Predictions of a model fitted to DFT for known or invented materials (not simulated directly):

ML-r²SCAN run on monoclinic Ti6C5F (space group C2/m, #12) finished: shear modulus = 170 GPa
ML-r2SCAN+rVV10 run on rhombohedral potassium titanium hafnium oxide K2TiHf3O9 (space group R3, #146) finished: shear modulus = 78 GPa
ML-r²SCAN run on tetragonal Y4BPd2Rh3 (space group P4/n, #85) finished: shear modulus = 32.9 GPa
ML-r²SCAN run on tetragonal intermetallic Ta3YMo2 (space group P4/mmm, #123) finished: shear modulus = 55 GPa
ML-r²SCAN run on orthorhombic barium molybdenum arsenide BaMoAs2 (space group Cmcm, #63) finished: shear modulus = 27.2 GPa
ML-r²SCAN run on hexagonal titanium vanadium tungsten boride TiVWB6 (space group P-6m2, #187) finished: shear modulus = 244 GPa
ML-r²SCAN run on hexagonal strontium tin oxide Sr2SnO4 (space group P-62m, #189) finished: shear modulus = 59 GPa
ML-r²SCAN run on tetragonal terbium palladium silicide TbPd2Si2 (space group I4/mmm, #139) finished: shear modulus = 62 GPa